Estimated by a model fitted to DFT

ML-estimated HSE06 gives a complex of a Be_Ge substitution and Sb in place of one Ge atom in zinc-blende SiGe (an ordered alloy) a binding energy of the pair in charge state -1 of 0.63 eV.
ML-estimated HSE06 predicts that a complex of carbon substituting for silicon and a sodium atom at an interstitial site in 4H-SiC has a charge-neutral pair binding energy of 0.41 eV.
ML-estimated hybrid DFT (HSE06) predicts that Sn on a lattice site complexed with interstitial vanadium in Si has a binding energy (positive if they attract) (between neutral defects) of 0.12 eV.
ML-estimated HSE06 predicts that the nearest-neighbour pair of Zr on the Al sublattice and an empty As lattice site in zinc-blende AlAs has a binding energy with the Fermi level at the valence band's top of -0.22 eV.
ML-estimated HSE06 gives the Be-on-Zn substitution adjacent to a vacancy left by a missing Zn atom in wurtzite ZnO a binding energy at E_F = the valence band's top of 0.37 eV.
estimated HSE06 gives an extra Co atom between lattice sites paired with Ag occupying one Hf site at nearest-neighbour distance in monoclinic HfO2 a binding energy of the -2 complex of 1.45 eV.
ML-HSE06 predicts that the nearest-neighbour configuration of C substituting for Ge and the Sc-on-Ge substitution in rutile GeO2 (P42/mnm) has a binding energy for all-neutral constituents of 1.06 eV.
estimated HSE06 predicts that the Te_As substitutional defect and the Si_Ga substitutional defect on neighbouring sites in cubic GaAs has a stabilization energy of the pair in Si_Ga(+1) + Te_As(+1) → Si_Ga–Te_As(+2) of -0.51 eV.
ML-estimated HSE06 predicts that the H interstitial immediately neighbouring C at a site normally held by Mo in 2H-MoS2 (P63/mmc) has a complex binding energy for total charge -1 of 2.64 eV.
surrogate HSE06 predicts that S on N's site next to interstitial C in Si2N2O (Cmc21) has a binding energy with the Fermi level at the valence band's top of -1.79 eV.
ML-estimated HSE06 gives interstitial H next to interstitial Ni in diamond a binding energy with the Fermi level at the conduction band's bottom of 0.64 eV.
ML-HSE06 gives a single Ca atom replacing In immediately neighbouring a single F atom replacing O in bixbyite In2O3 a complex binding energy for total charge 0 of 0.73 eV.